A fitted model's guesses for possibly hypothetical materials (not first-principles results).

Task: estimate the ML-r2SCAN result for a solid solution of calcium in nickel at a temperature of 850 K.
Answer: free energy of segregation to grain boundaries -1.59 eV

Q: What does ML-HSE06 + spin-orbit coupling give for an AlSb/InPSb (Sb fraction 0.25) heterostructure, coherently strained to (001)-oriented InAs (remark: this method failed a lab check)?
A: The electron barrier from the first layer into the second is -0.99 eV.